These calculated values have been blurred a little, so none is exact.

Approximate DFT (r2SCAN) predicts the E(impurity at interface) − E(impurity in bulk Si) for substitutional Sb on Ge or Si sites at the Si₀.₇₅Ge₀.₂₅/Si(001) interface (areal density 1.69 × 10¹⁴ cm⁻²) (remark: the alloy is an ordered stand-in) to be -0.01 eV.
Result for C in place of Ge or Si at the interface of Ge on Si0.25Ge0.75(001) (0.79×10¹⁴ per cm²) (remark: the alloy is an ordered stand-in), approximate DFT (r2SCAN) level, energy of segregation to the interface from within Si₀.₂₅Ge₀.₇₅: about -0.07 eV.
The energy of segregation to the interface from within In₀.₅Al₀.₅As for Zn in place of Al or In at the interface of In0.5Al0.5As on InP(001) (0.72×10¹⁴ per cm²), according to approximate DFT (r2SCAN), is 0.00 eV.
As for F_i at the In₀.₂₅Ga₀.₇₅As/GaAs(001) heterointerface (areal density 1.56 × 10¹⁴ cm⁻²), the energy of segregation to the interface from within In₀.₂₅Ga₀.₇₅As with approximate DFT (r2SCAN) comes out at 0.0 eV.
For Bi incorporated on the As sublattice at the In₀.₅Al₀.₅As-on-In₀.₅Ga₀.₅As(001) interface (areal density 0.72 × 10¹⁴ cm⁻²), the energy of segregation to the interface from within In₀.₅Ga₀.₅As at the approximate DFT (r2SCAN) level of theory is about 0.0 eV.
Modelling Al_Ge or Al_Si at the Ge/Si₀.₂₅Ge₀.₇₅(001) heterointerface (areal density 1.59 × 10¹⁴ cm⁻²) (remark: the alloy is an ordered stand-in) with approximate hybrid DFT (HSE06), one finds that the E(impurity at interface) − E(impurity in bulk Ge) is 0.1 eV.
We consider Tl in place of Ge or Si at the interface of Si0.5Ge0.5 on Ge(001) (0.78×10¹⁴ per cm²) (remark: the alloy is an ordered stand-in), for which the approximate DFT (r2SCAN) E(impurity at interface) − E(impurity in bulk Ge) is about 0.01 eV.
Modelling C substituting for Ge or Si at the interface between Si₀.₅Ge₀.₅ and the Ge(001) substrate (areal density 0.78 × 10¹⁴ cm⁻²) (remark: the alloy is an ordered stand-in) with approximate DFT (r2SCAN), one finds that the energy of segregation to the interface from within Si₀.₅Ge₀.₅ is about -0.1 eV.
